- Sc6FeAg2 (space group Pmm2): ML-DFT (r2SCAN) formation energy -0.1 eV atom⁻¹
- face-centered cubic metallic silver, Ni at infinite dilution: ML-DFT (r2SCAN) ΔH_sol (elemental solute reference) 0.9 eV